Machine-learning estimates, not calculations

monoclinic HfO2, single Be atom replacing Hf paired with a single H interstitial at nearest-neighbour distance
functional: ML-HSE06
remark: shallow levels aren't counted
ε(+1/-1) − E_V: 1.12 eV

diamond cubic Si [Fd-3m], Mg_Si-Pd_Si complex
functional: ML-estimated HSE06
remark: shallow levels aren't counted
transition level for 0/-1 relative to the VBM: 0.92 eV

hexagonal La2O3, La occupying one O site and the La monovacancy side by side
functional: ML-HSE06
remark: shallow levels aren't counted
ε(0/-2) − E_V: 3.78 eV

wurtzite AlN, As_Al-Si_Al complex
functional: surrogate HSE06
remark: shallow levels aren't counted
energy of the +3/+1 transition above the valence band top: 2.47 eV

HfZrO4 [Pc], substitutional As on the Hf site with interstitial O as its nearest neighbour, an ordered alloy
functional: estimated HSE06
remark: shallow levels aren't counted
thermodynamic charge transition level (-1/-3) from the valence band: 3.64 eV

InGaZnO4 [P2/m], nearest-neighbour configuration of substitutional Li on the Zn site and As at a site normally held by In, an ordered alloy
functional: estimated HSE06
remark: shallow levels aren't counted
+2/+1 charge-state transition energy above the VBM: 0.05 eV

α-Al2O3 [R-3c], gallium at an aluminum site next to potassium at an aluminum site
functional: ML-estimated HSE06
remark: shallow levels aren't counted
transition level for 0/-1 relative to the VBM: 1.68 eV

3C-SiC, Hf-on-C substitution as a nearest neighbour of the C monovacancy
functional: ML-estimated HSE06
remark: shallow levels aren't counted
transition level above valence band (+1/0): 1.61 eV

quartz-type GeO2, F on O's site next to Mo on Ge's site
functional: estimated HSE06
remark: shallow levels aren't counted
+3/+2 thermodynamic level (from VBM): 1.95 eV

β-Si3N4 [P63/m], C on Si's site next to In on Si's site
functional: ML-HSE06
remark: shallow levels aren't counted
transition level for 0/-1 relative to the VBM: 1.23 eV

α-GaN, carbon atom occupying a nitrogen site paired with a copper atom occupying a gallium site
functional: ML-predicted HSE06
remark: shallow levels aren't counted
ε(+3/+2) referenced to the valence band edge: 0.85 eV

monoclinic ZrO2 [P21/c], vacancy on the Zr sublattice as a nearest neighbour of a single La atom replacing Zr
functional: surrogate HSE06
remark: shallow levels aren't counted
ε(0/-1) − E_V: 1.17 eV

zinc-blende ZnS, complex of Nb substituting for Zn and a Zn vacancy
functional: ML-estimated HSE06
remark: shallow levels aren't counted
location of ε(-1/-2) above the valence band edge: 3.28 eV

2H-MoS2, O-on-S substitution next to In occupying one Mo site
functional: ML-estimated HSE06
remark: shallow levels aren't counted
energy of the -1/-2 transition above the valence band top: 0.53 eV

cubic In2O3, 1NN complex of an interstitial Fe atom with the O interstitial
functional: surrogate HSE06
remark: shallow levels aren't counted
location of ε(+2/+1) above the valence band edge: 1.31 eV

SiGe, ordered as zinc blende (the real alloy is random), Au atom occupying a Si site paired with an In_Si substitution
functional: ML-estimated HSE06
remark: shallow levels aren't counted
ε(0/-1) − E_V: 0.12 eV